ML-r2SCAN gives melt-quenched amorphous Au–Ni–Ca (52 at.% Au, 39 at.% Ni and 9 at.% Ca) (remark: a learned potential made the glass) an energy of formation of -0.06 eV/atom.
ML-r2SCAN with HSE06 band edges predicts that I on Te's site in CaTe2O5 (P21/c) (in the growth that favours it most) (remark: further charges may be stable) has an E$_{form}$ (E$_F$ at midgap) of 1.19 eV.
ML-r2SCAN+rVV10 predicts that a (001)-oriented surface of BaCaGeS4 (P21/m) (from the bulk band edges) has an E$_{vac}$ − E$_{VBM}$ of 3.89 eV.
ML-r2SCAN+rVV10 with HSE06 band edges predicts that Pb(111) on InTaO4(010) (wolframite structure) has an electron Schottky barrier of 1.93 eV.